Hf2Se3S in Pmn21 by ML-r²SCAN+rVV10 and r²SCAN -> maximum longitudinal piezoelectric modulus e 0.1 C m⁻²
Cu2CdSiTe2Se2 in #42 by ML-r2SCAN -> maximum longitudinal piezoelectric modulus e 0.2 C m⁻²
La3Si2O7Cl3 in P21 by ML-r2SCAN -> maximum longitudinal piezoelectric modulus e 0.6 C m⁻²
La2AgInS5 in Cmc21 by ML-r2SCAN -> maximum longitudinal piezoelectric modulus e 0.7 C m⁻²
Ge2TeS in #26 by ML-r²SCAN+rVV10 and r²SCAN -> maximum longitudinal piezoelectric modulus e 3.4 C m⁻²
Sm4O4S3 in #38 by ML-r2SCAN -> maximum longitudinal piezoelectric modulus e 0.4 C m⁻²
SiTe2Se2 in #144 by ML-r2SCAN -> maximum longitudinal piezoelectric modulus e 0.2 C m⁻²
As2O2(CuO4) in P21212 by ML-r²SCAN+rVV10 and r²SCAN -> maximum longitudinal piezoelectric modulus e 0.0 C m⁻²
Eu2MgSi2O7 in P-421m by ML-PBEsol+U -> maximum longitudinal piezoelectric modulus e 0.1 C m⁻²
SrGeAsP in #24 by ML-r2SCAN -> maximum longitudinal piezoelectric modulus e 0.8 C m⁻²
CsCa2Ti5PO15 in #156 by ML-r2SCAN -> maximum longitudinal piezoelectric modulus e 0.9 C m⁻²
CoInSbO6 in P312 by ML-r²SCAN+U -> maximum longitudinal piezoelectric modulus e 0.2 C m⁻²
Sb2O2(SeO4) in #18 by ML-r²SCAN+rVV10 and r²SCAN -> maximum longitudinal piezoelectric modulus e 0.2 C m⁻²
PmScSiO5 in #19 by ML-r2SCAN -> maximum longitudinal piezoelectric modulus e 0.2 C m⁻²
Ag2CdGeSe2S2 in C2 by ML-r2SCAN -> maximum longitudinal piezoelectric modulus e 0.3 C m⁻²
CuInTeS in #9 by ML-r²SCAN+rVV10 and r²SCAN -> maximum longitudinal piezoelectric modulus e 0.2 C m⁻²
CaAlGeH in #156 by ML-r2SCAN -> maximum longitudinal piezoelectric modulus e 1.1 C m⁻²
In5Sb3Se3 in #17 by ML-r²SCAN+rVV10 and r²SCAN -> maximum longitudinal piezoelectric modulus e 0.2 C m⁻²
BeGa2SnAs4 in #82 by ML-r²SCAN+rVV10 and r²SCAN -> maximum longitudinal piezoelectric modulus e 0.2 C m⁻²
Mg2B2O5 in #19 by ML-r2SCAN -> maximum longitudinal piezoelectric modulus e 0.1 C m⁻²
Nb4HfO12 in #1 by ML-r²SCAN+U and HSE06 -> maximum longitudinal piezoelectric modulus e 3.8 C m⁻²
SrCr2O7 in #1 by ML-r2SCAN -> maximum longitudinal piezoelectric modulus e 0.2 C m⁻²
LaYSe2F2 in P4mm by ML-r2SCAN -> maximum longitudinal piezoelectric modulus e 0.2 C m⁻²
HgAl2Te4 in I-4 by ML-r²SCAN+rVV10 and r²SCAN -> maximum longitudinal piezoelectric modulus e 0.2 C m⁻²